Machine-learning estimates, not calculations

compound & symmetry & system & theory & binding energy (positive if they attract) (Fermi level at the host's own trapped hole's level) [eV] \\
\hline
o-HfO$_2$ & No. 29 & interstitial Cr next to a Ti-for-Hf substitution & estimated hybrid DFT (HSE06) & 0.46 \\